Machine-learning estimates, not calculations

Crystal, Method, Work of separation W_sep [J m-2]
Pd4Se (001) [P-421c]/Co (100) [Fm-3m] interface, ML-predicted r2SCAN+rVV10, 3.4